Estimated by a model fitted to DFT

ML-r2SCAN gives interstitial silicon diffusion in zinc-blende ZnS (F-43m, No. 216) (charge state 0) a migration barrier of 0.82 eV.
estimated r2SCAN gives interstitial magnesium diffusion in 4H-SiC (P63mc, No. 186) (charge state 0) a migration barrier of 2.02 eV.
ML-r2SCAN predicts that Re migration by the vacancy mechanism in Rh (Fm-3m) (fcc, on Rh's site, paired with a vacancy of Rh) has a migration barrier of 2.06 eV.
ML-predicted HSE06 gives interstitial chromium diffusion in GaN (charge state +1) a migration barrier of 1.43 eV.